Crystal & Space group & Method & Formation energy from the elements [eV atom⁻¹] \\
\hline
cubic Sc$_{4}$SiSe$_{3}$SCl$_{8}$ & No. 224 & ML-r2SCAN meta-GGA & -1.96 \\
hexagonal PtS (platinum(II) sulfide) & No. 194 & ML-r2SCAN meta-GGA & -0.22 \\
Ta3SnI4Br3 & P3m1 & ML-r2SCAN+rVV10 & -0.61 \\
Cu5Te2F & P-3m1 & ML-r2SCAN+rVV10 & -0.27 \\